Estimates, from a fitted model

Columns: ML-estimated melting point [kelvins]; ML-estimated volume per atom [Å³]; ML-estimated compression modulus [GPa]; ML-estimated highest phonon frequency [cm⁻¹]
Cs3PrF6: 1187 24 27 390
SrZn: 889 32 26 140
cubic HoP0.9801As0.0099N0.006 (Fm-3m): 2814 22 100 270
PN: 907 13.0 59 960
Rb5Co2Pb2Br5Cl8: 764 30 19 260
AlPTe: 1199 24 36 470
Sn0.2Ge0.8: 814 25 70 280
Tl2ZnSiTe4: 969 30 23 350
YbTl2: 1025 28 42 120
TlCd2I5: 660 38 14 150
LiCaMg: 703 28 23 290
orthorhombic CuAg14H16N2O2F12 (Pna21): 561 11.9 38 1900
rhombohedral Ba2NCl (R-3m): 1413 28 43 360
BiPt2: 1295 18.6 160 170
Ag3SbS4: 909 24 41 360
PH3: 205 13.8 4.7 2800
LaAl6In3As10: 1398 24 67 380
NClO: 221 19.5 7.7 1600
Ir0.94Te0.06: 2454 14.8 320 220
Eu3Ge5Fe3Se12Te2: 1120 25 39 310
hexagonal ordered SrTe0.5Se0.5 (P63mc): 1980 33 41 150
Cmcm Cs2PdF4: 885 23 21 510
Tm2Zr2O7: 2527 12.9 170 790
YbRh3: 1782 15.8 180 220
SbBr5: 317 37 7.8 270
tetragonal Na2Te6N (I41/amd): 674 29 23 490
DyCd2: 1368 24 62 150
ordered Li0.5Na0.5Se2Sm: 1582 25 40 220
CaLa: 1164 40 23 130
hexagonal SB2 (P63/mmc): 1644 10.9 90 1100
KInI4: 599 45 10 190
MgO3: 1068 10.4 80 1000